Values estimated by a neural network for possibly hypothetical materials (not calculations):

1. (11-20)-oriented trigonal Fe2In2V3Mn3 surface (P-3m1, no. 164): ML-r²SCAN surface energy 1.6 J/m2
2. rhombohedral MgV6 (R-3, no. 148): ML-r²SCAN estimated band gap 0.0 eV
3. hexagonal Fe3Ca2O8 (P63, no. 173): ML-r²SCAN+U and HSE06 static dielectric constant 16
4. amorphous Si31.5Zr3.5O55.3N9.8: ML-r²SCAN+rVV10 (remark: a learned potential made the glass) formation energy -2.7 eV/atom
5. TaO(PO4) (Pnma), (100) surface: ML-r²SCAN ionization potential 9.0 eV
6. (121)-oriented triclinic Cu3Ba2Ge5 surface (P1, no. 1): ML-r²SCAN surface energy 0.7 J/m2
7. (20-23)-oriented hexagonal VN surface (P63/mmc, no. 194): ML-r²SCAN work function 3.8 eV
8. (103)-oriented tetragonal Zn4OF6 surface (P42/nmc, no. 137): ML-r²SCAN surface energy 0.7 J/m2
9. FeCo2Be (Fm-3m), (210) surface: ML-r²SCAN work function 4.4 eV
10. hexagonal Ti35Mg (P-6m2, no. 187): ML-r²SCAN estimated band gap 0.0 eV
11. rhombohedral Al4Li3AsS6 (R3, no. 146): ML-GW (G0W0 from HSE06) estimated band gap 5.0 eV
12. CoMoCl6 (Fm-3m), (331) surface, from the bulk band edges: ML-r²SCAN+U ionization potential 7.3 eV
13. (01-15)-oriented rhombohedral SnPoSe2 surface (R-3m, no. 166): ML-r²SCAN+rVV10 surface energy 0.3 J/m2
14. (101)-oriented orthorhombic CoVAs surface (Pnma, no. 62): ML-r²SCAN work function 4.2 eV
15. (301)-oriented orthorhombic K6RbCs2As3 surface (Pmmn, no. 59): ML-r²SCAN surface energy 0.2 J/m2
16. Dy3CuAsS7 (P63), (0001) surface, from the bulk band edges: ML-r²SCAN (remark: 4f levels left out) ionization potential 5.7 eV